1. LaPt₂GeSi (P4/nmm, tetragonal): ML-r²SCAN highest plasma frequency 5.2 eV
2. Fe₈As₃NSe₄ (R3̄m, rhombohedral): ML-r²SCAN+rVV10 highest plasma frequency 1.7 eV
3. Ba4Cd2Ni3Pt (C2/m): ML-r²SCAN highest plasma frequency 2.7 eV
4. Sr₈PtSn₂ (C2/m, monoclinic): ML-r²SCAN highest plasma frequency 1.7 eV
5. VNbRhMn (Pmmm, orthorhombic): ML-r²SCAN highest plasma frequency 5.0 eV
6. Er₈TaLu₃ (P6₃mc, hexagonal): ML-r²SCAN highest plasma frequency 1.9 eV
7. YMo₄Al₈ (I4/mmm, tetragonal): ML-r²SCAN highest plasma frequency 3.6 eV
8. Zr₂Fe₃Ge (P6₃/mmc, hexagonal): ML-r²SCAN highest plasma frequency 3.1 eV